Estimated by a model fitted to DFT

the tetragonal HfSiS(001)/trigonal Ti2O(01-11) interface was studied in ML-estimated r²SCAN+rVV10, where its ideal work of separation equals 1.67 J m-2.
Within ML-estimated r²SCAN+rVV10, the TiO2(110) (rutile type)/Pb(001) interface (remark: this method failed a lab check: a work of adhesion's change between two substrates) is found to have an ideal work of separation of 0.71 J m-2.
Within ML-estimated r²SCAN+rVV10, the body-centered cubic Nb(100)/hexagonal WS2(0001) interface (remark: this method failed a lab check: work of separation) is found to have an ideal work of separation of 1.79 J m-2.
P63/mmc NiAs(10-11) on F-43m ZrCoBi(100) was studied in ML-estimated r²SCAN+rVV10 (remark: this method failed a lab check: work of separation), where its ideal work of separation equals 2.41 J m-2.
Within ML-estimated r²SCAN+rVV10, the cubic TiIr3(111)/cubic Li2Te(111) interface (remark: this method failed a lab check: work of separation) is found to have an ideal work of separation of 1.16 J m-2.
Within ML-estimated r²SCAN+rVV10, Pm-3n W(110) on Pm-3m ScPt3(110) is found to have an ideal work of separation of 5.56 J m-2.
Within ML-estimated r²SCAN+rVV10, the orthorhombic LaRh(001)/orthorhombic Zn2SnO4(001) [spinel (100)] interface (remark: this method failed a lab check: work of separation) is found to have an ideal work of separation of 2.93 J m-2.
the hexagonal YB2(10-11)/TiSi2(021) (Cmcm) interface was studied in ML-estimated r²SCAN+rVV10, where its ideal work of separation equals 2.29 J m-2.
the trigonal Ta2C(10-10)/cubic ZrC(100) interface was studied in ML-estimated r²SCAN+rVV10, where its ideal work of separation equals 3.6 J m-2.
Within ML-estimated r²SCAN+rVV10, the fluorite-type SrF2(110)/Mg(0001) interface (remark: this method failed a lab check: a work of adhesion's change between two substrates) is found to have an ideal work of separation of 0.41 J m-2.
Within ML-estimated r²SCAN+rVV10, the trigonal ZrTe2(0001)/hexagonal Ta3AlC2(0001) interface is found to have an ideal work of separation of 1.48 J m-2.
Within ML-estimated r²SCAN+rVV10, the cubic Nb3Sn(100)/cubic PbTe(100) interface (remark: this method failed a lab check: work of separation) is found to have an ideal work of separation of 1.72 J m-2.
Within ML-estimated r²SCAN+rVV10, I-42m Cu2ZnGeS4(001) on 4H SiC(11-20) is found to have an ideal work of separation of 1.4 J m-2.
Within ML-estimated r²SCAN+rVV10, Fm-3m Ir(100) on Fm-3m YPo(100) is found to have an ideal work of separation of 3.35 J m-2.
Within ML-estimated r²SCAN+rVV10, the monoclinic MoO2(10-1)/cubic ZnTe(110) interface (remark: this method failed a lab check: work of separation) is found to have an ideal work of separation of 0.32 J m-2.
the orthorhombic MoGe2(001)/t-HfO2(101) interface was studied in ML-estimated r²SCAN+rVV10 (remark: this method failed a lab check: work of separation), where its ideal work of separation equals 1.77 J m-2.